| crystal | method | remark | result |
|---|---|---|---|
| LaAlxGa1−xO3 (x = 0.5)/LaGaO3, strained to BaTiO3 (001) | an ML model of a dielectric-dependent hybrid + spin-orbit coupling | this method failed a lab check | barrier height for holes going from LaAl0.5Ga0.5O3 to LaGaO3 0.11 eV |
| BaSnO3/LaInO3, strained to PrScO3 (001) | an ML model of a dielectric-dependent hybrid + spin-orbit coupling | this method failed a lab check | barrier height for holes going from BaSnO3 to LaInO3 -0.77 eV |
| SrSn0.5Ti0.5O3/Ba0.5Pb0.5TiO3 on Ca0.5Pb0.5Zr0.75Ti0.25O3(001) | an ML model of a dielectric-dependent hybrid + spin-orbit coupling | this method failed a lab check | barrier height for holes going from SrSn0.5Ti0.5O3 to Ba0.5Pb0.5TiO3 -1.16 eV |
| CaSnO3/K0.5Ag0.5Ta0.25Nb0.75O3, strained to Ba0.5Pb0.5SnO3 (001) | an ML model of a dielectric-dependent hybrid + spin-orbit coupling | this method failed a lab check | barrier height for holes going from CaSnO3 to K0.5Ag0.5Ta0.25Nb0.75O3 -0.96 eV |
| β-Al0.5Ga1.5O3/β-Al0.5In0.25Ga1.25O3 on β-Al0.5Ga1.5O3(010) | an ML model of a dielectric-dependent hybrid + spin-orbit coupling | this method failed a lab check | barrier height for holes going from β-Al0.5Ga1.5O3 to β-Al0.5In0.25Ga1.25O3 -0.05 eV |
| β-Al0.75In0.25GaO3/β-Al0.75Ga1.25O3 on β-In0.25Ga1.75O3(010) | an ML model of a dielectric-dependent hybrid + spin-orbit coupling | this method failed a lab check | barrier height for holes going from β-Al0.75In0.25GaO3 to β-Al0.75Ga1.25O3 -0.02 eV |
| NaSbO3/BaZr0.5Ti0.5O3 on YSc0.25In0.75O3(001) | an ML model of a dielectric-dependent hybrid + spin-orbit coupling | this method failed a lab check | barrier height for holes going from NaSbO3 to BaZr0.5Ti0.5O3 -0.52 eV |
| β-Al0.75Ga1.25O3/β-AlGaO3 on β-Al0.25Ga1.75O3(−201) | an ML model of a dielectric-dependent hybrid + spin-orbit coupling | this method failed a lab check | barrier height for holes going from β-Al0.75Ga1.25O3 to β-AlGaO3 0.08 eV |
| Ba0.5Sr0.5Zr0.5Sn0.5O3/Ba0.5Pb0.5Zr0.5Hf0.5O3, strained to Ba0.5Pb0.5Zr0.5Hf0.5O3 (001) | an ML model of a dielectric-dependent hybrid + spin-orbit coupling | this method failed a lab check | barrier height for holes going from Ba0.5Sr0.5Zr0.5Sn0.5O3 to Ba0.5Pb0.5Zr0.5Hf0.5O3 -0.91 eV |
| β-Al1.5In0.25Ga0.25O3/β-Al0.5In0.25Ga1.25O3, strained to β-Al1.5Ga0.5O3 (010) | an ML model of a dielectric-dependent hybrid + spin-orbit coupling | this method failed a lab check | barrier height for holes going from β-Al1.5In0.25Ga0.25O3 to β-Al0.5In0.25Ga1.25O3 -0.32 eV |
| BaHf0.75Ge0.25O3/LaScO3 on KTa0.25Nb0.75O3(001) | an ML model of a dielectric-dependent hybrid + spin-orbit coupling | this method failed a lab check | barrier height for holes going from BaHf0.75Ge0.25O3 to LaScO3 -0.40 eV |
| PbHfxTi1−xO3 (x = 0.25)/LaGaxSc1−xO3 (x = 0.25), strained to GdScO3 (001) | an ML model of a dielectric-dependent hybrid + spin-orbit coupling | this method failed a lab check | barrier height for holes going from PbHf0.25Ti0.75O3 to LaGa0.25Sc0.75O3 1.00 eV |
| NaNbO3/LaAlO3 on CaTiO3(001) | an ML model of a dielectric-dependent hybrid + spin-orbit coupling | this method failed a lab check | barrier height for holes going from NaNbO3 to LaAlO3 -0.14 eV |
| BaSnO3/LaScO3, strained to KTaO3 (001) | an ML model of a dielectric-dependent hybrid + spin-orbit coupling | this method failed a lab check | barrier height for holes going from BaSnO3 to LaScO3 -0.70 eV |
| SrZrxSn1−xO3 (x = 0.25)/Ba0.5Ca0.5Hf0.75Ge0.25O3, strained to Ba0.5Sr0.5HfO3 (001) | an ML model of a dielectric-dependent hybrid + spin-orbit coupling | this method failed a lab check | barrier height for holes going from SrZr0.25Sn0.75O3 to Ba0.5Ca0.5Hf0.75Ge0.25O3 -0.18 eV |
| β-Al0.5In0.25Ga1.25O3/β-AlInxGa1−xO3 (x = 0.5), strained to β-Ga2O3 (010) | an ML model of a dielectric-dependent hybrid + spin-orbit coupling | this method failed a lab check | barrier height for holes going from β-Al0.5In0.25Ga1.25O3 to β-AlIn0.5Ga0.5O3 0.14 eV |